Properties predicted by machine learning for real and hypothetical materials:

compound, space group, method, bulk modulus B [GPa]
LaPtIn6, "P4/mmm, #123", ML-r²SCAN, 70
ordered Hf1.5Zr0.5SnC, "P3m1, #156", ML-r²SCAN, 144
Mg3Al9Se4N8, "R-3m, #166", ML-r²SCAN, 90
Sc3HfN4, "P2/m, #10", ML-GGA-PBEsol, 230
BaMg13, "P42/nmc, #137", ML-r²SCAN, 33.9
CaGa4CeNb6O24, "P-1, #2", ML-r²SCAN, 163
YMg3Zr2Ti6, I-4m2, ML-r²SCAN, 73
Ni2Te2O7F2, "P-1, #2", ML-r²SCAN+U+rVV10, 92
Eu2H3F, "P-3m1, #164", ML-r²SCAN, 51.5
NaMg4P3, "R-3m, #166", ML-r²SCAN+rVV10, 49.0
La4Ag2Sn3Bi2Te3, "Pm, #6", ML-GGA-PBEsol, 59
CaPdPb, "Pnma, #62", ML-r²SCAN, 65
SbGe3Bi6, "P21/m, #11", ML-r²SCAN+rVV10, 35.9
LuFeSe3, Pbcn, ML-r²SCAN+rVV10, 56
ScMoO2, C2/c, ML-r²SCAN+U+rVV10, 155
Ti2VPt, P-3, ML-r²SCAN, 166